In place of calculations or measurements, all entries below give a machine-learned model's estimate of what the named method would yield. Some random noise has been added.

Within ML-HSE06, the binding energy (separated minus paired, all defects neutral) for the first-neighbour pair formed by a single lithium adatom and an added manganese atom on top of the layer in 1L WS2 comes to 1.2 eV.
The entry for an interstitial Co atom neighboring Ti at the Al position in wurtzite AlN (P63mc) records the ML-HSE06 binding energy Eb for neutral defects (isolated defects minus complex) as about 0.5 eV.
As for a vacancy of N next to Zn on Si's site in beta-Si3N4 (P63/m), the binding energy (positive if they attract) (between neutral defects) with ML-HSE06 comes out at 5.4 eV.
We report the ML-HSE06 binding energy of the complex (energy cost of separating the pair) for neutral defects for F on As's site next to interstitial Mn in zinc-blende GaAs (F-43m) as 1.8 eV.
Result for a S-on-As substitution complexed with an interstitial H atom in cubic boron arsenide, ML-HSE06 level, binding energy of the complex for neutral defects (> 0 is attractive): 1.75 eV.
This section concerns Bi on Si's site next to P on Si's site in α-quartz SiO2 (P3221), whose binding energy (positive if they attract) (between neutral defects) in ML-HSE06 is 3.7 eV.
For reference, the ML-HSE06 binding energy (positive if they attract) (between neutral defects) for a Na<sub>i</sub>-P<sub>O</sub> pair in B4 ZnO is 1.7 eV.
The ML-HSE06 result for the defect-defect binding energy of one gold atom in place of a host Te atom as a nearest neighbour of an extra zinc atom on the monolayer in 1L MoTe2 (remark: all defects neutral) is 1.35 eV.
The ML-HSE06 E_bind (neutral pair from neutral constituents, isolated defects minus complex) for the phosphorus–sodium complex (P_C–Na_i) in 4H-silicon carbide is 1.1 eV.
